Crystal & Symmetry & Method & Estimated bandgap [eV] \\
\hline
H2 I1 Tl1 & No. 161 & ML-HSE06 hybrid DFT & 3.42 \\
Bi1 O3 P1 & No. 9 & ML-HSEsol & 2.86 \\
Mg2 Na2 O7 Si2 & No. 162 & ML-HSE06 hybrid DFT & 6.87 \\
Bi1 Ge1 K1 O4 & No. 11 & ML-HSE06 hybrid DFT & 4.51 \\